# Estimates from a network trained on simulations for materials that may not exist (not simulated directly)

[ML-r²SCAN+rVV10 with HSE06 band edges] rhombohedral RbLuS2(10-14)/orthorhombic GeSe(100) interface: VBO (film relative to the substrate) = -0.97 eV
[ML-HSE06+D3] V2SiSe5 (P21/m) (remark: without LO-TO splitting): highest-frequency Γ mode without LO–TO splitting = 488 cm^-1
[ML-r2SCAN meta-GGA] crystalline AgC on amorphous HfO2 with 2 O/nm² between them (remark: a learned potential made the glass): unrelaxed work of adhesion = 2.18 J/m^2
[ML-r²SCAN with HSE06's shift] glassy Al0.69Ti0.14Hf0.08Si0.09O1.487N0.112 (remark: a learned potential made the glass; this method failed a lab check): predicted band gap energy by the Tauc method = 4.18 eV
[ML-r2SCAN meta-GGA] a-SiO2/a-HfO2 (oxide layer: 75% Ga + 25% Sr) (remark: a learned potential made the glass; this method failed a lab check; the HfO2 is largely crystalline): threshold-voltage change (ΔVTH) = -0.316 V
[ML-r²SCAN+rVV10 with HSE06 band edges] 1L PdSe2 supported on Zn(0001) (remark: this method failed a lab check): ΦBn = 0.72 eV
[ML-r2SCAN meta-GGA] Cd3P2F4 (P2/c): formation energy per atom = -1.73 eV per atom
[ML-HSE06 hybrid DFT] CrAu4 (P-1): formation energy per atom = -0.11 eV per atom